Estimates, from a fitted model

For each compound: ML-estimated volume per atom [Å³]; ML-estimated highest phonon frequency [THz]; ML-estimated formation enthalpy [eV per atom]
BaCo$_2$N$_9$ 15.53, 56, 0.19
O$_{12}$H$_{24}$NaCl$_3$Sc$_6$ 10.84, 84, -1.5
Ca$_2$Y$_2$Ti$_4$CO$_{16}$ 11.73, 36, -3.3
B$_{11}$H$_6$Cl 10.01, 93, -0.19
ordered Hf$_{0.5}$Zr$_{0.5}$MgN$_2$ (P2/m) 11.25, 20, -1.7
Ti$_5$CuBi$_3$ 19.52, 9.2, -0.32
K$_2$In$_2$N$_3$ 18.44, 18, -0.12
Zr$_3$S$_7$Br$_7$ 26.6, 14, -1.3